Estimates from a network trained on simulations for materials that may not exist (not simulated directly)

Calculations on PrP in Cmcm, #63 with ML-r²SCAN yield a Young's modulus of 116 GPa.

With ML-r²SCAN, we obtain for Ta10C9 in C2/c, #15 a rms Fermi velocity of 4.58 ×10⁵ m/s.

Calculations on a tellurium atom occupying a phosphorus lattice site in AlSiP3 in Pnma, #62 with ML-r2SCAN with HSE06 band edges (remark: further charges may be stable) yield a transition level below conduction band (+1/0) of 0.02 eV.

With ML-r²SCAN, we obtain for BaSrCo2Cu2Ge2 in P-3m1, #164 a sunlight absorbed by an opaque piece of 47.3 %.

With ML-r²SCAN, we obtain for HfNi15Sb4 in P4/mmm, #123 a Debye temperature of 383 K.

With ML-r²SCAN, we obtain for V4Ag5Al in P4/mmm, #123 a mean interband ε2 from 800 to 2500 nm of 34.9.

With ML-r2SCAN shifted to the HSE06 gap, we obtain for H2P3 in C2/m an onset of direct absorption at 1 per μm of 2.55 eV.

Calculations on La2Ca2CMg2 in I4/mmm with ML-r²SCAN yield a lowest plasma frequency of 1.92 eV.

With ML-r2SCAN+rVV10, we obtain for KAuSe in Cmcm, #63 (300 K) a lattice thermal conductivity in 100 nm grains of 0.81 W/(m K).

With ML-r²SCAN, we obtain for Mn3V3P4 in C2/m, #12 a hydrostatic bulk modulus of 114 GPa.

With ML-r²SCAN, we obtain for Sr2Mn3Si5 in Ibam a longitudinal sound speed of 5.76 km/s.

With ML-r2SCAN+SOC, we obtain for K2LiAlF6 in Fm-3m, #225 a r2SCAN gap with the coupling of 8.42 eV.

Calculations on Sr4La2Se3S3 in P-3m1, #164 with ML-r2SCAN+rVV10 yield a resistivity times mean free path of 35.0 ×10⁻¹⁶ Ω m².

Calculations on MgTeO4 in C2/c, #15 (300 K) with ML-r2SCAN+rVV10 yield a median lifetime (heat carriers) of 11.8 ps.

With ML-r²SCAN, we obtain for SrC4N6 in Cmcm, #63 a vibrational free energy (50 K) of 120.0 meV/atom.

With ML-r²SCAN, we obtain for TlSbIF3 in I-42m a transverse sound speed of 1.140 km/s.